* Ni3PtSe8 (C2/m): ML-r2SCAN+rVV10 T_vis of a 10 nm film 22.1 %
* La7Ni2In (P4/mbm): ML-r2SCAN T_vis of a 10 nm film 24.0 %
* Sc2PtGe2 (Fd-3m): ML-r2SCAN T_vis of a 10 nm film 23.2 %
* Ba3Ta22Zn8W (P-6m2): ML-r2SCAN T_vis of a 10 nm film 23.2 %
* La2ScAl3 (R-3m): ML-r2SCAN T_vis of a 10 nm film 18.7 %
* LaMgPt (Pnma): ML-r2SCAN T_vis of a 10 nm film 33.6 %
* Ca6La10Mn3Al6Ag8Mo3 (P4mm): ML-r2SCAN T_vis of a 10 nm film 27.4 %
* Zn3In2Ga5Ge5Pd5 (P2): ML-r2SCAN T_vis of a 10 nm film 15.7 %
* Nb2C (R-3m): ML-r2SCAN T_vis of a 10 nm film 21.4 %
* Mn3Co8Ge (R3m): ML-r2SCAN T_vis of a 10 nm film 21.7 %
* PdH2Al4 (Cmmm): ML-r2SCAN T_vis of a 10 nm film 21.0 %
* ScHfNiGa (P4mm): ML-r2SCAN T_vis of a 10 nm film 24.3 %
* YZrRh2 (Fm-3m): ML-r2SCAN T_vis of a 10 nm film 40.6 %
* YRh2Pt (R-3m): ML-r2SCAN T_vis of a 10 nm film 17.4 %
* Rh3CuPb3 (C2/m): ML-r2SCAN T_vis of a 10 nm film 25.4 %
* Sc2Sn4ZnAl (R-3m): ML-r2SCAN T_vis of a 10 nm film 16.3 %
* La5PdAg4 (P4/mmm): ML-r2SCAN T_vis of a 10 nm film 33.7 %
* Y6Mg5Ag (Cmmm): ML-r2SCAN T_vis of a 10 nm film 31.0 %
* Y9V4Ga4SnC11 (P4/mmm): ML-r2SCAN T_vis of a 10 nm film 29.7 %
* U6AlIr5 (P2/m): ML-r2SCAN T_vis of a 10 nm film 17.6 %
* Ti3Nb2Mn5 (P-3m1): ML-r2SCAN T_vis of a 10 nm film 18.2 %
* PaAl3Zn7Ga28Sn28 (Fm-3): ML-r2SCAN T_vis of a 10 nm film 11.2 %
* La2YAg4Ga3 (P-4m2): ML-r2SCAN T_vis of a 10 nm film 33.1 %
* LaPdGaAl2 (Imm2): ML-r2SCAN T_vis of a 10 nm film 25.4 %
* Y8IrPd2 (C2/m): ML-r2SCAN T_vis of a 10 nm film 32.6 %
* YAsS (P4/nmm): ML-r2SCAN+rVV10 T_vis of a 10 nm film 62.6 %
* Zr2RhGeGa (C2/m): ML-r2SCAN T_vis of a 10 nm film 24.5 %
* Sr2Zn4In3Ga (P-4m2): ML-r2SCAN T_vis of a 10 nm film 25.4 %
* DyZnGa (Pnma): ML-r2SCAN T_vis of a 10 nm film 29.3 %
* CaZrMg2Pt4 (R-3m): ML-r2SCAN T_vis of a 10 nm film 39.2 %
* RuTa11N12 (R32): ML-r2SCAN T_vis of a 10 nm film 22.9 %
* Ca2Ir (P42/mnm): ML-r2SCAN T_vis of a 10 nm film 35.5 %